Estimated by a model fitted to DFT

| crystal | theory | remark | work of separation [J/m²] |
|---|---|---|---|
| I4/mmm In(110) on P63/mcm Nb5N6(10-10) | ML-predicted r2SCAN+rVV10 | - | 2.14 |
| tetragonal XeF2 (101) on tetragonal AgTcO4 (112) | ML-predicted r2SCAN+rVV10 | - | 0.3 |
| orthorhombic IrSi (011) on body-centered cubic Na (110) | ML-predicted r2SCAN+rVV10 | - | 1.61 |
| pyrite CuS2 (110) on tetragonal Co2B (101) | ML-predicted r2SCAN+rVV10 | - | 2.53 |
| antifluorite Na2Te (110) on orthorhombic Sr2SnS4 (100) | ML-predicted r2SCAN+rVV10 | - | 0.41 |
| P42/mnm MoO2(101) on Fm-3m Co2MnSi(110) | ML-predicted r2SCAN+rVV10 | - | 2.1 |
| α-Ga (001) on orthorhombic YSi (010) | ML-predicted r2SCAN+rVV10 | - | 2.06 |
| Cu3Au-type NbIr3 (100) on orthorhombic NiSi (001) | ML-predicted r2SCAN+rVV10 | - | 4.63 |
| cubic SrPd2 (110) on B3 BeTe (100) | ML-predicted r2SCAN+rVV10 | this method failed a lab check: work of separation | 1.73 |
| rhombohedral RbTbSe2 (0001) on orthorhombic GeAsSe (001) | ML-predicted r2SCAN+rVV10 | - | 0.26 |
| Fm-3m LaS(100) on P-3m1 Mg3Sb2(0001) | ML-predicted r2SCAN+rVV10 | this method failed a lab check: work of separation | 1.1 |
| B2 YbIn (100) on CsCl-type YAg (111) | ML-predicted r2SCAN+rVV10 | - | 2.54 |
| cubic PbS (111) on monoclinic V2O5 (001) | ML-predicted r2SCAN+rVV10 | - | 0.46 |
| hexagonal Nb4AlC3 (0001) on cubic ZrMo2 (111) | ML-predicted r2SCAN+rVV10 | - | 5.61 |
| CaF2-type NiSi2 (111) on orthorhombic Pt3Ge2 (100) | ML-predicted r2SCAN+rVV10 | - | 3.17 |
| tetragonal CoSn2 (110) on tetragonal BiOI (001) | ML-predicted r2SCAN+rVV10 | this method failed a lab check: work of separation | 0.32 |